Output of a DFT surrogate:

ML-r²SCAN run on triclinic BaSrPbSi3O9 (P-1), (010) surface plane finished: specific surface energy = 0.59 J m-2
ML-r²SCAN+rVV10 run on monoclinic BeSi2Sb2 (C2/c) (remark: without LO-TO splitting) finished: top zone-centre optical mode = 564 1/cm
ML-HSE06 run on amorphous Ge18Te42Se40 (remark: a learned potential made the glass) finished: estimated bandgap without tail states = 1.67 eV
ML-r²SCAN run on CsNaLi4C12N12 (R-3m), C and Na on each other's sites, charge: 0 finished: energy cost of swapping two nearby atoms = 4.95 eV
ML-r²SCAN run on monoclinic Cs3RbCd2CuAs3 (P21/m) finished: high-frequency relative permittivity = 6.69
ML-r²SCAN+rVV10 run on C12H8ClNO2S2 (P-1) finished: electron effective mass = 6.2 m_e
ML-r²SCAN run on orthorhombic CaRh6Si3Sb (Cmmm) finished: E_f = -0.84 eV atom⁻¹
ML-r²SCAN+rVV10 with HSE06 band edges run on body-centered tetragonal In (101)/cubic CdF2 (111) Schottky contact (remark: this method failed a lab check) finished: n-type barrier height = 0.20 eV
ML-r²SCAN with HSE06 band edges run on LuSi on ZnS(110) (remark: this method failed a lab check) finished: n-type barrier height = 1.00 eV
ML-r²SCAN+rVV10 with HSE06 band edges run on rhombohedral LaAlO3 (10-14)/SiO2 (001) [I-42d] heterojunction, coincidence cell 3 finished: valence band offset ΔE_v (positive if lower in SiO2) = 1.97 eV
ML-r²SCAN+rVV10 with HSE06 band edges run on monolayer SnO on Au(111) (remark: this method failed a lab check) finished: n-type barrier height = 1.49 eV
ML-r²SCAN+rVV10 run on hexagonal Ta2Se (P63/mmc) finished: estimated VBM–CBM gap = 0.00 eV
ML-r²SCAN run on cupromolybdite (Cu3Mo2O9), Cu and Mo on each other's sites, charge: 0 finished: energy cost of swapping two nearby atoms = 4.02 eV
ML-r²SCAN run on triclinic BeHg2GeAsP5 (P-1) finished: high-frequency relative permittivity = 13.3
ML-r²SCAN+rVV10 run on orthorhombic Bi2Te3 (Pnma), (100) surface plane finished: ionization potential (IP) = 5.16 eV
ML-r²SCAN+rVV10 run on RbAgTe (P-1), (010) surface finished: specific surface energy = 0.30 J m-2